Machine-learning estimates, not calculations

ML-estimated HSE06 gives a complex of S on the O site and Y substituting for Si in α-quartz SiO2 an equilibrium binding energy at mid-gap of 0.52 eV.
estimated HSE06 predicts that Mg at a Mo site next to a F_i interstitial in bulk 2H-MoS2 has a binding energy (positive if they attract) (Fermi level at mid-gap) of 0.25 eV.
ML-HSE06 predicts that Pt on the Si sublattice paired with a single H atom replacing Si at nearest-neighbour distance in c-Si has a E_B (neutral) of 1.74 eV.
surrogate HSE06 gives a nearest-neighbor pair of nitrogen in place of one tellurium atom and indium at a cadmium site in zinc-blende CdTe a binding energy at E_F = the valence band's top of 0.48 eV.
surrogate HSE06 predicts that a nearest-neighbor pair of a Li interstitial and a missing Zr atom in monoclinic ZrO2 (space group P21/c) has a complex binding energy with E_F at mid-gap of 3.14 eV.
ML-estimated HSE06 predicts that the first-neighbour pair formed by an extra Ni atom between lattice sites and one C atom in place of a host As atom in CuAu-I ordered InGaAs2 (an ordered alloy) has a binding energy (Fermi level at mid-gap) of 0.44 eV.
ML-estimated HSE06 predicts that Mo in place of one B atom paired with an extra, interstitial Cr atom in h-BN (space group P63/mmc) has a binding energy in the neutral charge state of 2.48 eV.
ML-HSE06 gives a nearest-neighbor pair of substitutional Mo on the Ga sublattice and a Hf atom occupying a Ga site in beta-Ga2O3 (space group C2/m) an association energy for Hf_Ga(+1) + Mo_Ga(+2) → Hf_Ga–Mo_Ga(+3) of -0.69 eV.
ML-predicted HSE06 predicts that the nearest-neighbour pair of an extra O atom between lattice sites and the Cr interstitial in wurtzite BeO has a charge-neutral pair binding energy of 3.59 eV.
estimated HSE06 predicts that a defect pair of the vanadium interstitial and a F dopant on a N site in GaN has an E<sub>b</sub> for (F<sub>N</sub>-vanadium<sub>i</sub>)<sup>•••••</sup> from F<sub>N</sub><sup>••</sup> + vanadium<sub>i</sub><sup>•••</sup> (energy cost of separating the pair) of -2.38 eV.
ML-estimated HSE06 gives Ge substituting for Mg adjacent to one P atom in place of a host Mg atom in rock-salt MgO a binding energy at E_F = mid-gap of 0.16 eV.
ML-predicted HSE06 predicts that the nearest-neighbour pair of one Sr atom in place of a host Hf atom and In at a site normally held by Zr in HfZrO4 (space group Pc) (an ordered alloy) has a pair binding energy at total charge -1 of 0.4 eV.